Compound	Symmetry	Method	Energy of formation [eV per atom]
Ag<sub>2</sub>MnSbS<sub>4</sub>	I222	ML-r2SCAN+rVV10	-0.34
NiTa<sub>3</sub>B<sub>5</sub>	P-62m	ML-r2SCAN	-0.69